1. amorphous SiO2/HfO2 gate stack with 3.6×10¹⁴ cations/cm² in its 50% Ge–50% Zr oxide dipole layer: ML-r2SCAN meta-GGA (remark: a learned potential made the glass; this method failed a lab check; the HfO2 is largely crystalline) ΔV_T -0.083 V
2. a-SiO2/(W,Ti)O_x/a-HfO2 (W:Ti = 75:25 in the interlayer): ML-r2SCAN meta-GGA (remark: a learned potential made the glass; this method failed a lab check; the HfO2 is largely crystalline) ΔV_T -0.191 V
3. a-SiO2/(Po,Tl)O_x/a-HfO2 (Po:Tl = 75:25 in the interlayer): ML-r2SCAN meta-GGA (remark: a learned potential made the glass; this method failed a lab check; the HfO2 is largely crystalline) ΔV_T -0.918 V
4. a-SiO2/(Gd,Eu)O_x/a-HfO2 (Gd:Eu = 50:50 in the interlayer): ML-r2SCAN meta-GGA (remark: a learned potential made the glass; this method failed a lab check; the HfO2 is largely crystalline) ΔV_T -0.445 V